TlAlGe<sub>3</sub>O<sub>8</sub> (P-1, no. 2) / ML-DFT (r2SCAN) / hole mass: 6 m_e